Estimates, from a fitted model

For each compound: ML-estimated refraction index; ML-estimated fundamental gap [eV]; ML-estimated formation enthalpy [eV/atom]
CeTeS3: 2.88, 1.46, -1.30
SrAg2O2: 2.27, 2.78, -1.33
Ba3CeNb6AlO21: 2.18, 3.34, -3.16
SrCS3: 2.08, 3.77, -1.07
Ni1.74Mg0.26GeO4: 2.00, 3.86, -1.75
FeSeI7: 3.02, 1.30, -0.13
CaGa2Si2O8: 1.64, 6.09, -2.91
SnGeO4: 1.98, 3.98, -1.96
Sr1.03Mn0.84Mg0.115Fe0.015C1.7Si0.3O6: 1.69, 4.21, -2.32
MgAl2Ge2O8 (No. 15): 1.63, 6.16, -2.75
Ca0.31Sr0.38Ba0.31F1.98O0.02: 1.46, 10.14, -4.19
SbAsSCl8: 1.99, 2.82, -0.65
SrBr2(H2O)2: 1.71, 6.02, -1.55
K2Sr(CO3)2: 1.56, 6.37, -2.23
Ga4Sn0.6Ge0.4O8 (No. 12): 1.90, 4.59, -2.17
ZnSeO11H14: 1.50, 5.43, -1.07
Ca3S2O7: 1.66, 5.25, -2.55
FeV2SeO8: 2.19, 1.84, -1.89
Ba2Cs2Cr3O12: 1.83, 2.59, -2.33
KNSO (No. 14): 1.61, 3.62, -0.82
Zn2SeO4: 1.82, 4.32, -1.45
Sr2NiAs2H4O10: 1.72, 4.01, -1.83
Cs2DyAgCl6: 1.70, 5.04, -2.18
MnBiTe2Cl: 3.55, 0.80, -0.57
K2Ca2Mo3O12: 1.71, 4.12, -2.47
N2H7.98Cs0.02GeF6: 1.41, 7.63, -1.46
K2SrGeO4 (P213): 1.66, 4.77, -2.36
Ba6H6Ge2O13 (No. 143): 1.74, 4.76, -2.29
Ce3SiS6F: 2.32, 2.38, -2.32
CsGaS2O20H24: 1.46, 6.43, -1.23
CaPH2ClO3: 1.62, 6.91, -2.11
LiEuPtO3: 2.48, 1.52, -2.17